WIr3 on Ga2AsSb(110) / ML-r2SCAN with HSE06 band edges (remark: this method failed a lab check) / electron barrier: 0.05 eV